Surrogate-model predictions

formula & functional & remark & work of separation W$_{sep}$ [J/m^2] \\
\hline
Tl(0001) on top of ilmenite-structured ZnTiO$_{3}$(10−14) & surrogate r2SCAN+rVV10 & this method failed a lab check: a work of adhesion's change between two substrates & 0.59 \\
Fm-3m Ar(100) on Pna21 BiInO3(110) & surrogate r2SCAN+rVV10 & - & 0.21 \\